Neural-network predictions for real and hypothetical materials:

Os4C3 [Cmmm, No. 65] / ML-DFT (r2SCAN) / lowest plasmon energy: 18.3 eV